Approximate values from a learned model for possibly hypothetical materials

formula & symmetry & system & theory & remark & result \\
\hline
Ba2MnAlS6N9 & P-1 & Pd on Mn's site & an ML model of the study of a defect (r2SCAN, against HSE06's band edges, with one trapped carrier's self-interaction removed) & further charges may be stable & formation energy of the defect with the Fermi level at mid-gap, under growth conditions that favour it 1.22 eV \\
KMnSe$_{2}$(111) & P$\bar{1}$ & from the bulk band edges & ML-HSE06 & - & ionization energy 4.78 eV \\
ordered Ba$_{1.5}$Sr$_{1.5}$As$_{1.75}$P$_{0.25}$ & P$\bar{3}$m1 & - & ML-G0W0 with spin-orbit coupling & - & estimated band gap E$_{g}$ 1.58 eV \\
BiCr(PO$_{4}$)$_{2}$ & C2 & at 300 K & ML-r2SCAN+U & - & isotopically pure κ$_{ph}$ 2.47 W m-1 K-1 \\
Bi in Ag at 600 K & - & - & ML-r2SCAN & - & Gibbs free energy of grain boundary segregation -0.33 eV \\
MgAlTe$_{2}$ & I$\bar{4}$2d & Si replacing Al (SiAl) & ML-HSE06 & further charges may be stable & acceptor ionization energy (-1/0) 1.50 eV \\
LaCoS$_{3}$ & Pnma & diffusion of interstitial Co, ion charge: 1, path: the easiest & ML-r2SCAN on a learned potential's paths & - & E$_{mig}$ 0.92 eV \\
nitrogen in copper at 400 K & - & - & ML-r2SCAN & - & Gibbs free energy of grain boundary segregation -0.68 eV \\